{"compound": "Ta(110) on rock salt-structured ZrC(110)", "method": "ML-r²SCAN+rVV10", "remark": "this method failed a lab check", "work of interfacial separation per unit area [J/m²]": 4.93}
{"compound": "TiN(001) on WO2(100) (tugarinovite structure)", "method": "ML-r²SCAN+rVV10", "remark": "this method failed a lab check", "work of interfacial separation per unit area [J/m²]": 1.64}
{"compound": "RuAl(110) on Mo-terminated cubic perovskite-structured SrMoO3(001)", "method": "ML-r²SCAN+rVV10", "remark": "this method failed a lab check", "work of interfacial separation per unit area [J/m²]": 2.52}
{"compound": "Cu(001) on fluorite-structured CaF2(110)", "method": "ML-r²SCAN+rVV10", "remark": "this method failed a lab check", "work of interfacial separation per unit area [J/m²]": 0.53}
{"compound": "Ni(001) on Fe2P-structured Pd2Si(11−21)", "method": "ML-r²SCAN+rVV10", "remark": "this method failed a lab check", "work of interfacial separation per unit area [J/m²]": 3.77}
{"compound": "CuAu(101) on Nb2O5(100) (B-type pentoxide structure)", "method": "ML-r²SCAN+rVV10", "remark": "this method failed a lab check", "work of interfacial separation per unit area [J/m²]": 0.75}
{"compound": "Ni(001) on anti-CdI2-structured Nb2C(0001)", "method": "ML-r²SCAN+rVV10", "remark": "this method failed a lab check", "work of interfacial separation per unit area [J/m²]": 5.46}
{"compound": "Au(111) on ζ-Fe2N-structured W2C(111)", "method": "ML-r²SCAN+rVV10", "remark": "this method failed a lab check", "work of interfacial separation per unit area [J/m²]": 2.89}
{"compound": "V(110) on Nb-ended Nb2AlC(0001) (211 MAX structure)", "method": "ML-r²SCAN+rVV10", "remark": "this method failed a lab check", "work of interfacial separation per unit area [J/m²]": 5.08}
{"compound": "Mg(0001) on Ti-terminated orthorhombic perovskite-structured CaTiO3(010)", "method": "ML-r²SCAN+rVV10", "remark": "this method failed a lab check", "work of interfacial separation per unit area [J/m²]": 1.18}
{"compound": "Ni(001) on C(001) (diamond type)", "method": "ML-r²SCAN+rVV10", "remark": "this method failed a lab check", "work of interfacial separation per unit area [J/m²]": 4.15}
{"compound": "Tl(0001) on MgF2(100) (rutile structure)", "method": "ML-r²SCAN+rVV10", "remark": "this method failed a lab check", "work of interfacial separation per unit area [J/m²]": 0.22}
{"compound": "Mo(110) on TiAl-terminated antiperovskite-structured Ti3AlN(111)", "method": "ML-r²SCAN+rVV10", "remark": "this method failed a lab check", "work of interfacial separation per unit area [J/m²]": 5.29}
{"compound": "Cr(110) on Ti-ended Ti5Si3(0001) (Mn5Si3 structure)", "method": "ML-r²SCAN+rVV10", "remark": "this method failed a lab check", "work of interfacial separation per unit area [J/m²]": 3.32}
{"compound": "Ni(001) on K-ended KMgF3(001) (cubic perovskite structure)", "method": "ML-r²SCAN+rVV10", "remark": "this method failed a lab check", "work of interfacial separation per unit area [J/m²]": 0.34}
{"compound": "Mo(110) on X1 oxyorthosilicate-structured La2SiO5(−101)", "method": "ML-r²SCAN+rVV10", "remark": "this method failed a lab check", "work of interfacial separation per unit area [J/m²]": 1.38}
{"compound": "Cr(110) on calcium hexaboride-structured YB6(111)", "method": "ML-r²SCAN+rVV10", "remark": "this method failed a lab check", "work of interfacial separation per unit area [J/m²]": 3.16}
{"compound": "Al(001) on rock salt-structured KBr(110)", "method": "ML-r²SCAN+rVV10", "remark": "this method failed a lab check", "work of interfacial separation per unit area [J/m²]": 0.29}
{"compound": "Ce(001) on rock salt-structured NaF(001)", "method": "ML-r²SCAN+rVV10", "remark": "this method failed a lab check", "work of interfacial separation per unit area [J/m²]": 0.42}
{"compound": "Au(111) on Al-ended Ti2AlC(0001) (211 MAX structure)", "method": "ML-r²SCAN+rVV10", "remark": "this method failed a lab check", "work of interfacial separation per unit area [J/m²]": 2.97}
{"compound": "Pb(111) on ReO3(110) (rhenium trioxide structure)", "method": "ML-r²SCAN+rVV10", "remark": "this method failed a lab check", "work of interfacial separation per unit area [J/m²]": 0.60}
{"compound": "Ag(111) on rutile-structured RuO2(101)", "method": "ML-r²SCAN+rVV10", "remark": "this method failed a lab check", "work of interfacial separation per unit area [J/m²]": 1.31}
{"compound": "Ni(111) on paratellurite-structured TeO2(101)", "method": "ML-r²SCAN+rVV10", "remark": "this method failed a lab check", "work of interfacial separation per unit area [J/m²]": 1.16}
{"compound": "Co(0001) on YVO4(100) (zircon structure)", "method": "ML-r²SCAN+rVV10", "remark": "this method failed a lab check", "work of interfacial separation per unit area [J/m²]": 0.95}